crystal  space group  case  functional  remark  result
Si5Se2S8  Ibam  -  ML-r2SCAN+rVV10  -  effective mass of holes 2.55 m₀
bilayer PdCl2  -  -  ML-r2SCAN+rVV10  this method failed a lab check  separation work 0.258 J/m2
Ca3La3Al2Zn4  C2  -  ML-DFT (r2SCAN)  -  ħω_p 2.12 eV
Sc2Pt4GaSi  #38  -  ML-DFT (r2SCAN)  -  ħω_p 3.64 eV
CuAu(101) on HfO2(111) (baddeleyite structure)  -  -  ML-r2SCAN+rVV10 with HSE06 band edges  -  barrier height ΦBn 2.04 eV
SnSe  #63  -  ML-DFT (r2SCAN)  -  predicted band gap Eg 0.37 eV
amorphous silicon titanium tin oxide (Si0.4Ti0.31Sn0.29O2)  -  -  ML-r2SCAN with HSE06's shift  a learned potential made the glass; this method failed a lab check  predicted Tauc-plot optical bandgap 4.25 eV
La2CuSe4 (10-1) surface  #11  -  ML-r2SCAN+rVV10  -  surface energy per unit area 0.66 J/m2
Ge1−xSnx (x = 0.125)/ZnS1−xSex (x = 0.1875) heterostructure, (110) orientation, at the in-plane lattice constant of GaAs  -  -  ML-HSE06 + spin-orbit coupling  this method failed a lab check  valence band lineup (Ge0.875Sn0.125 measured from ZnS0.8125Se0.1875) 2.08 eV
Li2FeSiS4  #113  T/K = 300  ML-DFT (r2SCAN)  -  kL (no isotope scattering) 7.0 W m⁻¹ K⁻¹
SrAlSi9GeN15  #4  -  ML-DFT (r2SCAN)  -  directionally averaged lattice thermal conductivity κl at 300 K for a monoisotopic composition (Peierls–Boltzmann equation, r2SCAN) 5.2 W m⁻¹ K⁻¹
CsNaNb5Ga8 (0001) surface  #164  -  ML-DFT (r2SCAN)  -  electron work function 2.15 eV